A fitted model's guesses for known or invented materials

According to ML-r²SCAN+U, the rhombohedral CaNi(CO3)2 (0001) surface in R-3 (from the bulk band edges) has an ionization energy of 6.7 eV.
At the ML-r²SCAN level, monoclinic Na3SiRh3S6O26 in P21 shows a hole mass of 12 m_e.
At the ML-r²SCAN level, glassy 65.6SiO2–25.1CaO–9.3Al2O3 (mol%) (remark: a learned potential made the glass) shows a static dielectric constant of 6.5.
According to ML-r²SCAN+rVV10, rhombohedral Sb3AsTe6 in R3m has a hole mass of 0.20 m_e.
According to ML-r²SCAN+rVV10, the A15 W(100)/hexagonal PtSn(10-11) interface, fit 3 (remark: this method failed a lab check) has a work of separation of 4.1 J/m².
At the ML-r²SCAN level, a neutral vacant B site in cubic Ti7Mg2B9 in Fm-3m (B-rich chemical potentials) shows a formation energy of 2.6 eV.
According to ML-r²SCAN+rVV10, the AlSeI bilayer (remark: this method failed a lab check) has a work of separation of 0.19 J/m².
At the ML-r²SCAN level, triclinic Sr2BaAlWN5 in P1 shows a formation energy of -1.2 eV per atom.